Ag(111) [Fm$\bar{3}$m] deposited on RuSe$_2$(100) [Pa$\bar{3}$] by ML-r2SCAN+rVV10 with HSE06 band edges (remark: this method failed a lab check) => electron barrier -0.05 eV
Sb(0001) [R$\bar{3}$m] deposited on SrS(100) [Fm$\bar{3}$m] by ML-r2SCAN+rVV10 with HSE06 band edges (remark: this method failed a lab check) => electron barrier 2.18 eV
Pd$_4$S(001) [P$\bar{4}$2$_1$c] deposited on La$_2$O$_3$(110) [Ia$\bar{3}$] by ML-r2SCAN+rVV10 with HSE06 band edges (remark: this method failed a lab check) => electron barrier 2.37 eV
ErSb(100) [Fm$\bar{3}$m] deposited on InSe(0001) [P$\bar{6}$m2] by ML-r2SCAN+rVV10 with HSE06 band edges (remark: this method failed a lab check; 4f levels left out) => electron barrier -0.26 eV
SrMg(110) [Pm$\bar{3}$m] deposited on TlBr(110) [Pm$\bar{3}$m] by ML-r2SCAN+rVV10 with HSE06 band edges (remark: this method failed a lab check) => electron barrier -0.30 eV
Ti$_2$InN(0001) [P6$_3$/mmc] deposited on LaYO$_3$(100) [Pnma] by ML-r2SCAN+rVV10 with HSE06 band edges (remark: this method failed a lab check) => electron barrier 1.62 eV
Re(0001) [P6$_3$/mmc] deposited on SrMg$_2$As$_2$(0001) [P$\bar{3}$m1], fit 2 by ML-r2SCAN+rVV10 with HSE06 band edges (remark: this method failed a lab check) => electron barrier 0.33 eV
Gd$_2$BiO$_2$(103) [I4/mmm] deposited on MnTe(0001) [P6$_3$/mmc] by ML-r2SCAN+rVV10 with HSE06 band edges (remark: this method failed a lab check; 4f levels left out) => electron barrier 0.54 eV
P63/mmc Ti2GaN(0001) on Fd-3m Mg2GeO4(110) by ML-r2SCAN+rVV10 with HSE06 band edges (remark: this method failed a lab check) => electron barrier 1.13 eV
MoP(0001) [P$\bar{6}$m2] deposited on TiO$_2$(110) [P4$_2$/mnm] by ML-r2SCAN+rVV10 with HSE06 band edges (remark: this method failed a lab check) => electron barrier 0.43 eV
Pd$_4$S(100) [P$\bar{4}$2$_1$c] deposited on CsF(100) [Fm$\bar{3}$m] by ML-r2SCAN+rVV10 with HSE06 band edges (remark: this method failed a lab check) => electron barrier 3.11 eV
NdSb(100) [Fm$\bar{3}$m] deposited on MgO(100) [Fm$\bar{3}$m], fit 2 by ML-r2SCAN+rVV10 with HSE06 band edges (remark: this method failed a lab check; 4f levels left out) => electron barrier 3.52 eV
Pm-3m ErMg(110) on Pna21 BeSiN2(010) by ML-r2SCAN+rVV10 with HSE06 band edges (remark: this method failed a lab check; 4f levels left out) => electron barrier 3.10 eV
Mo$_5$Si$_3$(110) [I4/mcm] deposited on GeTe(110) [Fm$\bar{3}$m] by ML-r2SCAN+rVV10 with HSE06 band edges (remark: this method failed a lab check) => electron barrier 0.31 eV
AuSn(10$\bar{1}$1) [P6$_3$/mmc] deposited on CuBr(110) [F$\bar{4}$3m] by ML-r2SCAN+rVV10 with HSE06 band edges (remark: this method failed a lab check) => electron barrier 1.33 eV
Mo(110) [Im$\bar{3}$m] deposited on Mg$_2$Si(111) [Fm$\bar{3}$m] by ML-r2SCAN+rVV10 with HSE06 band edges (remark: this method failed a lab check) => electron barrier -0.11 eV
WN(10$\bar{1}$2) [P$\bar{6}$m2] deposited on PbZrO$_3$(011) [Pbam] by ML-r2SCAN+rVV10 with HSE06 band edges (remark: this method failed a lab check) => electron barrier 1.06 eV
Au(111) [Fm$\bar{3}$m] deposited on LaSF(001) [P4/nmm] by ML-r2SCAN+rVV10 with HSE06 band edges (remark: this method failed a lab check) => electron barrier 0.06 eV
Ni$_2$In$_3$(10$\bar{1}$0) [P$\bar{3}$m1] deposited on AgInO$_2$(01$\bar{1}$2) [R$\bar{3}$m] by ML-r2SCAN+rVV10 with HSE06 band edges (remark: this method failed a lab check) => electron barrier -0.04 eV
Cu(110) [Fm$\bar{3}$m] deposited on ScAl$_3$C$_3$(0001) [P6$_3$/mmc] by ML-r2SCAN+rVV10 with HSE06 band edges (remark: this method failed a lab check) => electron barrier 0.61 eV
ZrS(001) [P4/nmm] deposited on Cu$_3$NbS$_4$(100) [P$\bar{4}$3m] by ML-r2SCAN+rVV10 with HSE06 band edges (remark: this method failed a lab check) => electron barrier 0.66 eV
P63/mmc PtSb(10-10) on P-3m1 CaMg2Bi2(0001) by ML-r2SCAN+rVV10 with HSE06 band edges (remark: this method failed a lab check) => electron barrier 0.97 eV
Ta$_2$N(11$\bar{2}$$\bar{1}$) [P$\bar{3}$1m] deposited on SrTiO$_3$(100) [Pm$\bar{3}$m] by ML-r2SCAN+rVV10 with HSE06 band edges (remark: this method failed a lab check) => electron barrier 0.23 eV
Fm-3m TiN(100) on C2/m HgCdO2(11-1) by ML-r2SCAN+rVV10 with HSE06 band edges (remark: this method failed a lab check) => electron barrier -0.10 eV
CuAl$_2$(101) [I4/mcm] deposited on KErS$_2$(10$\bar{1}$4) [R$\bar{3}$m] by ML-r2SCAN+rVV10 with HSE06 band edges (remark: this method failed a lab check; 4f levels left out) => electron barrier 0.80 eV
Fm-3m Ag(111) on F-43m BeS(111)B by ML-r2SCAN+rVV10 with HSE06 band edges (remark: this method failed a lab check) => electron barrier 2.09 eV
Al(110) [Fm$\bar{3}$m] deposited on SrTiO$_3$(110) [Pm$\bar{3}$m] by ML-r2SCAN+rVV10 with HSE06 band edges (remark: this method failed a lab check) => electron barrier 0.12 eV
InTe(111) [Fm$\bar{3}$m] deposited on KSmS$_2$(10$\bar{1}$4) [R$\bar{3}$m] by ML-r2SCAN+rVV10 with HSE06 band edges (remark: this method failed a lab check; 4f levels left out) => electron barrier 1.06 eV
Nb$_2$Se$_3$(10$\bar{1}$) [P2$_1$/m] deposited on La$_2$O$_3$(0001) [P$\bar{3}$m1] by ML-r2SCAN+rVV10 with HSE06 band edges (remark: this method failed a lab check) => electron barrier 2.65 eV
Ta(100) [Im$\bar{3}$m] deposited on MgTi$_2$O$_5$(001) [Cmcm] by ML-r2SCAN+rVV10 with HSE06 band edges (remark: this method failed a lab check) => electron barrier 0.54 eV
Ca(100) [Fm$\bar{3}$m] deposited on Ag$_2$BaGeS$_4$(001) [I$\bar{4}$2m] by ML-r2SCAN+rVV10 with HSE06 band edges (remark: this method failed a lab check) => electron barrier 0.25 eV
I4/mmm Pt2Si(100) on Cmc21 BaZnF4(110), fit 2 by ML-r2SCAN+rVV10 with HSE06 band edges (remark: this method failed a lab check) => electron barrier 3.39 eV